| compound | space group | system | functional | result |
|---|---|---|---|---|
| (0001) Co8 Ge2 Pt3 Ru4 Sn2 surface | R-3m | - | an ML model of the study of adsorption in HSE06 (starting from r2SCAN's structures) | adsorption energy of OH by HSE06 1.05 eV |
| (001) nickel titanium trioxide surface | P2_1/c | - | ML-r²SCAN | adsorption energy of H2O by r2SCAN -0.98 eV |
| (110) Cu1 Pd2 surface | Immm | - | an ML model of the study of adsorption in HSE06+D4 (starting from r2SCAN+rVV10's structures) | adsorption energy of O by HSE06+D4 1.36 eV |
| (110) Os1 Pt2 V1 surface | Fm-3m | - | ML-RPBE | adsorption energy of CO by RPBE -1.81 eV |
| MgGa2PoBi2O4 | I4/mmm | (001) surface | ML-RPBE | adsorption energy of H by RPBE 0.18 eV |
| (110) Cd2 Tc1 Ti3 surface | P4/mmm | - | ML-r²SCAN | adsorption energy of F by r2SCAN -2.57 eV |
| (20-1) Ga4 S8 Sc1 surface | C2/m | - | ML-RPBE | adsorption energy of N by RPBE 1.46 eV |
| SiGe | F-43m | (110) surface | ML-RPBE | adsorption energy of N by RPBE 0.11 eV |
| (001) Ge3 O4 surface | I4_1/amd | - | ML-r²SCAN | adsorption energy of O by r2SCAN 1.65 eV |
| (001) Bi1 Ni5 Si1 surface | I4/mmm | - | ML-RPBE | adsorption energy of OH by RPBE 0.92 eV |
| (110) O5 Sn3 surface | C2/m | - | ML-RPBE | adsorption energy of N by RPBE 2.39 eV |
| (0001) Al3 Hg2 Pd4 Zn1 surface | P3m1 | - | ML-r²SCAN | adsorption energy of CO by r2SCAN -0.25 eV |